Rough figures, taken from calculations and perturbed at random

Calculations on the Ca_Hf-N_O associate in baddeleyite-type HfO2 with approximate HSE06 yield an E(2+/3+) - E_VBM of 1.61 eV.
Calculations on the V_Si-F_i associate in 4H-SiC with approximate HSE06 (remark: v_Si–F_i can rearrange into a lower defect) yield an E(3−/2−) - E_VBM of 2.8 eV.